These calculated values have been blurred a little, so none is exact

Formula & Case & Method & +1/0 level relative to the VBM [eV] \\
\hline
polar orthorhombic HfO2 & Y-on-Hf substitution and N substituting for O side by side & approximate HSE06 & 1.88 \\